Learned estimates of DFT results (not first-principles results).

We ran ML-DFT-r2SCAN on Sc$_2$CuGe$_2$ (C2/m) and found that its C$_{13}$ is 54 GPa. When Sc$_3$Au$_2$ (R$\bar{3}$) is calculated with ML-DFT-r2SCAN, the C$_{13}$ is 72 GPa. When Ca$_2$Mg$_3$In$_2$ (C2/m) is calculated with ML-DFT-r2SCAN, the C$_{13}$ is 21 GPa. We ran ML-r2SCAN+U on Ca$_3$O$_4$ (I4$_1$/amd) and found that its C$_{13}$ is 59 GPa. When Ti$_2$Mn$_2$NiAuSi$_2$ (P$\bar{4}$m2) is calculated with ML-DFT-r2SCAN, the C$_{13}$ is 130 GPa. When AgMn2F6 (C2/m) is calculated with ML-DFT-r2SCAN, the C$_{13}$ is 40 GPa. When ZrRuAl$_2$ (P4/mmm) is calculated with ML-DFT-r2SCAN, the C$_{13}$ is 111 GPa. When AgAs3 (Pmmn) is calculated with ML-DFT-r2SCAN, the C$_{13}$ is 43 GPa. When Cr5Si2Ge3Se5 (P4/nmm) is calculated with ML-DFT-r2SCAN, the C$_{13}$ is 30 GPa. When Li$_2$ThN$_2$ (P$\bar{3}$m1) is calculated with ML-DFT-r2SCAN, the C$_{13}$ is 53 GPa. When MgRhGa$_2$ (Cmcm) is calculated with ML-DFT-r2SCAN, the C$_{13}$ is 83 GPa. When iridium triarsenide (P4$_2$/mnm) is calculated with ML-DFT-r2SCAN, the C$_{13}$ is 77 GPa.